Machine-learning estimates, not calculations

ML-predicted r²SCAN+rVV10 gives tetragonal GeO₂(110) covered by ZrB₂(101̄1) (remark: this method failed a lab check: work of separation) a work of separation per unit area of 1.71 J m-2.

ML-predicted r²SCAN+rVV10 predicts that NaCl(110) covered by ZrSi(010) (remark: this method failed a lab check: work of separation) has a work of separation per unit area of 0.46 J m-2.

ML-predicted r²SCAN+rVV10 predicts that MgBe₂N₂(0001) covered by CuTe(001) (remark: this method failed a lab check: work of separation) has a work of separation per unit area of 0.28 J m-2.

ML-predicted r²SCAN+rVV10 gives WC(112̄0) covered by TaRu(101) a work of separation per unit area of 4.87 J m-2.

ML-predicted r²SCAN+rVV10 gives Al(111) covered by ScAs(100) a work of separation per unit area of 1.1 J m-2.

ML-predicted r²SCAN+rVV10 predicts that P-4m2 AlInAs2(100) [zincblende (110)] on Pna21 MgSiN2(010) has a work of separation per unit area of 1.23 J m-2.

ML-predicted r²SCAN+rVV10 gives NiSi(001) covered by VNi₃(112) a work of separation per unit area of 4.1 J m-2.

ML-predicted r²SCAN+rVV10 predicts that Na(110) on top of OsO₂(101) (remark: this method has passed no lab check, and failed one on pairs that react) has an interface separation energy of 1.68 J m-2.

ML-predicted r²SCAN+rVV10 predicts that RbHoSe₂(101̄1) covered by Mo₃Si(110) (remark: this method failed a lab check: work of separation) has a work of separation per unit area of 1.57 J m-2.

ML-predicted r²SCAN+rVV10 predicts that InTaO₄(110) covered by Dy₂O₃(110) has a work of separation per unit area of 2.99 J m-2.

ML-predicted r²SCAN+rVV10 gives Hf₂Te(001) covered by YB₂(112̄0) a work of separation per unit area of 1.81 J m-2.

ML-predicted r²SCAN+rVV10 predicts that Ti(0001) on MoSi-ended Mo3Si(001) (A15 structure) (remark: this method has passed no lab check, and failed one on pairs that react) has an interface separation energy of 4.75 J m-2.